# Estimates from a network trained on simulations for real and hypothetical materials

- Sn3GeO5 (P21): ML-r²SCANh ion-clamped dielectric constant 5.26
- amorphous Si96Y4 oxynitride with 75% N: ML-r²SCAN with HSE06's shift (remark: a learned potential made the glass; this method failed a lab check) predicted Tauc band gap 4.64 eV
- amorphous Sn52In27Al21 oxide: ML-r²SCAN+rVV10 (remark: a learned potential made the glass) elastic modulus (E) 129 GPa
- GaTi$_4$Si$_7$ (I2$_1$2$_1$2$_1$), Ga and Si on each other's sites, charge: 0: ML-DFT (r2SCAN) site-exchange energy for two neighboring atoms 0.00 eV
- Al$_2$ZnSiN$_4$ (I$\bar{4}$2m): ML-r²SCAN+rVV10 predicted electronic band gap 3.75 eV
- RhBiS (P2$_1$3), Br replacing S (Br$_\text{S}$): ML-r²SCAN with HSE06 band edges (remark: further charges may be stable) (+/0) donor level above the valence band 0.91 eV
- Fm$\bar{3}$m Al(110)/C2/m HgCdO$_2$(11$\bar{1}$) interface: ML-r²SCAN+rVV10 with HSE06 band edges (remark: this method failed a lab check) n-type Schottky barrier height -0.09 eV
- In$_2$Na$_2$S$_3$ (C2/m): ML-DFT (r2SCAN) B$_0$ 32.8 GPa
- Zr$_2$CuO$_5$ (Cmcm), (100) surface: an ML model of the study of adsorption in HSE06 (starting from r²SCAN's structures) energy of hydrogen adsorption with the Heyd–Scuseria–Ernzerhof (HSE06) functional -0.91 eV
- BeMgSiGeAs$_4$ (I$\bar{4}$2d), Si and Mg on each other's sites, charge: 0: ML-DFT (r2SCAN) site-exchange energy for two neighboring atoms 1.15 eV
- ErSb on diamond(001): ML-r²SCAN with HSE06 band edges (remark: this method failed a lab check; 4f levels left out) n-type Schottky barrier height 4.38 eV
- La3ZnS (Imma): ML-r²SCAN+rVV10 formation energy -1.04 eV atom⁻¹
- W$_5$Li$_2$S$_{12}$ (P2): ML-hybrid DFT (HSE06) predicted electronic band gap 1.98 eV
- monolayer PbI$_2$ on a Co(10$\bar{1}$0) electrode: ML-r²SCAN+rVV10 with HSE06 band edges (remark: this method failed a lab check) n-type Schottky barrier height -0.10 eV
- Fm$\bar{3}$m MgO(100) with a P6$_3$mc BeO(11$\bar{2}$0) overlayer: ML-r²SCAN+rVV10 with HSE06 band edges hole barrier from BeO into MgO -0.95 eV
- In$_{10}$MgSe$_{10}$S$_6$ (R3m), Sn replacing In (Sn$_\text{In}$): ML-hybrid DFT (HSE06) (remark: further charges may be stable) (+/0) donor level above the valence band 1.07 eV
- Lu$_2$Sb$_8$WO$_{26}$ (C2): ML-DFT (r2SCAN) static dielectric constant ε$_0$ 13.6
- LiKN$_2$H$_4$S$_2$O$_6$ (P$\bar{1}$): ML-DFT (r2SCAN) (remark: without LO-TO splitting) highest-frequency Γ mode without LO–TO splitting 3518 cm-1
- Sc$_4$Sr$_3$O$_9$ (R$\bar{3}$m): ML-DFT (r2SCAN) effective mass of a hole (m*$_h$) 1.70 mₑ
- Cr$_3$Ru gate on a-ZrO$_2$: ML-DFT (r2SCAN) (remark: a learned potential made the glass; this method failed a lab check) effective work function of the metal on the dielectric 4.17 eV
- KHAs$_2$O$_6$ (P2$_1$/c): ML-DFT (r2SCAN) static dielectric constant ε$_0$ 6.36
- Ru$_2$P–Si(001) interface: ML-r²SCAN with HSE06 band edges (remark: this method failed a lab check) n-type Schottky barrier height 0.51 eV
- monolayer MoTe$_2$ on a MoSi$_2$(110) electrode: ML-r²SCAN+rVV10 unrelaxed work of adhesion 0.92 J/m^2
- Au$_6$Pd$_3$Ag$_{10}$La$_6$ (P4/mmm): ML-DFT (r2SCAN) formation energy -0.53 eV atom⁻¹